Values estimated by a neural network for real and hypothetical materials:

[ML-r2SCAN meta-GGA] Nd4Al2O9(011) (P21/c), from the bulk band edges (remark: 4f levels left out): ionization energy = 5.89 eV
[ML-r2SCAN meta-GGA] Cu4Se5SiO16 (Cm), (010) surface: ionization energy = 6.53 eV
[ML-r2SCAN meta-GGA] ZnGa2SnP4 (I-42m): hole mass = 0.44 m_e
[ML-r2SCAN meta-GGA] Rb5NaF12 (P42/mnm): estimated band gap = 1.25 eV
[ML-DFT (PBEsol)] La8Cu (I4/mmm): estimated band gap = 0.00 eV
[ML-r²SCAN+D3] S-Te-Si glass (24 at.% Te and 14 at.% Si, balance S) (remark: a learned potential made the glass): formation energy = -0.20 eV/atom
[ML-r2SCAN meta-GGA] KBi4O8(001) (I4/m): surface energy = 0.36 J/m2
[ML-r2SCAN meta-GGA] YPt2Au3 (Imm2), Au–Y antisite pair, charge: 0: energy to exchange two nearby atoms = 1.78 eV
[ML-r2SCAN meta-GGA] Hf2Zr2BN3 (P321): phonon-limited resistivity at 300 K = 25.0 μΩ cm
[ML-r²SCAN+rVV10 with HSE06 band edges] antifluorite diiridium phosphide (110) on top of palmierite-type strontium orthovanadate (01-12) (remark: this method failed a lab check): electron barrier = 1.50 eV
[ML-r²SCAN+rVV10] Mn7Al7FeBi9Te11 (P2/c): hole mass = 0.84 m_e
[ML-r²SCAN+D4] WTeS(0001) (P-3m1): surface energy = 0.13 J/m2